Machine-learning estimates, not calculations

[estimated HSE06] o-HfO2 (Pca21), vacancy–K complex (V_Hf–K_i): E_bind for V_Hf⁰ + K_i⁺¹ ⇌ (V_Hf-K_i)⁺¹ (positive means attraction) = 1.98 eV
[ML-HSE06] zinc-blende ZnS, Na–Sc complex (NaZn–ScZn): E_bind for Fermi energy at the conduction band edge (positive means attraction) = 0.1 eV
[estimated HSE06] zinc-blende GaP (F-43m), interstitial Fe next to interstitial H: E_bind for Fe_i⁰ + H_i⁻¹ ⇌ (Fe_i-H_i)⁻¹ (positive means attraction) = 0.53 eV
[surrogate HSE06] zinc-blende GaAs (F-43m), C on As's site next to Li on Ga's site: E_bind for C_As⁻¹ + Li_Ga⁻² ⇌ (C_As-Li_Ga)⁻³ (positive means attraction) = -0.72 eV
[ML-predicted HSE06] 4H-SiC (P63mc), Ga on Si's site next to Se on Si's site: E_bind for neutral defects (positive means attraction) = 2.53 eV
[surrogate HSE06] zinc-blende SiGe, Ga on the Si site adjacent to vanadium on the Si site, modeled as an ordered alloy: E_bind for Fermi energy at the valence band edge (positive means attraction) = 0.33 eV
[ML-estimated HSE06] cassiterite (SnO2), Ca–S complex (CaSn–SO): E_bind for Fermi energy at the conduction band edge (positive means attraction) = 0.34 eV
[ML-estimated HSE06] tetragonal GeO2, B–F complex (B_Ge–F_i): E_bind for Fermi energy at the valence band edge (positive means attraction) = 1.45 eV
[ML-HSE06] cubic CaF2, Hf–Co complex (Hf_Ca–Co_i): E_bind for neutral defects (positive means attraction) = 0.98 eV
[ML-estimated HSE06] orthorhombic Si2N2O (Cmc21), O–Zr complex (OSi–ZrSi): E_bind for O_Si⁻³ + Zr_Si⁻¹ ⇌ (O_Si-Zr_Si)⁻⁴ (positive means attraction) = 1.59 eV
[ML-estimated HSE06] sapphire (Al2O3), Ca–Sn complex (CaAl–SnAl): E_bind for Ca_Al⁺¹ + Sn_Al⁺¹ ⇌ (Ca_Al-Sn_Al)⁺² (positive means attraction) = -0.04 eV
[ML-HSE06] monoclinic Ga2O3, Ge–Ga complex (Ge_Ga–Ga_i): E_bind for Ge_Ga⁺¹ + Ga_i⁺³ ⇌ (Ge_Ga-Ga_i)⁺⁴ (positive means attraction) = -1.07 eV
[surrogate HSE06] hexagonal BN, Be–Cl complex (Be_B–Cl_i): E_bind for neutral defects (positive means attraction) = 4.97 eV
[ML-HSE06] monoclinic ZrO2 (P21/c), Sc–Cr complex (Sc_Zr–Cr_i): E_bind for Fermi level at the host's own trapped hole's level (positive means attraction) = 0.5 eV
[ML-HSE06] anatase TiO2 (I41/amd), As–H complex (As_O–H_i): E_bind for As_O⁺¹ + H_i⁺¹ ⇌ (As_O-H_i)⁺² (positive means attraction) = 0.3 eV
[estimated HSE06] molybdenite (MoS2) (P63/mmc), Nb–Re complex (NbMo–ReMo): E_bind for Nb_Mo⁻¹ + Re_Mo⁺¹ ⇌ (Nb_Mo-Re_Mo)⁰ (positive means attraction) = 0.35 eV